Output of a DFT surrogate for real and hypothetical materials (not calculations):

ML-r2SCAN+rVV10 with HSE06 band edges run on Fm-3m Ag(111) on Ia-3 Dy2O3(110) (remark: this method failed a lab check; 4f levels left out) finished: p-type barrier height = 3.05 eV
ML-r2SCAN+rVV10 with HSE06 band edges run on hexagonal terbium(10-10)/orthorhombic Ag2GeS3(110) (remark: this method failed a lab check; 4f levels left out) finished: p-type barrier height = 1.39 eV